Surrogate-model predictions

At the surrogate HSE06 level, substitutional tin on the silicon sublattice paired with a Li_i interstitial in β-Si3N4 (remark: shallow levels aren't counted) shows a (+1/-1) level measured from the valence band maximum of 3.36 eV.
At the estimated HSE06 level, the Ti_Y–V_Y complex in the -4 charge state in bixbyite Y2O3 shows a long-range migration barrier of 2.47 eV.
According to ML-HSE06, a single Li interstitial in the first coordination shell of a single Hf atom replacing Zn in zinc-blende ZnSe (remark: shallow levels aren't counted) has a transition level above valence band (+2/+1) of 1.62 eV.
According to ML-HSE06, the nearest-neighbour configuration of a single C atom replacing Ge and interstitial H in rutile GeO2 (remark: shallow levels aren't counted) has a transition level above valence band (+1/-1) of 3.57 eV.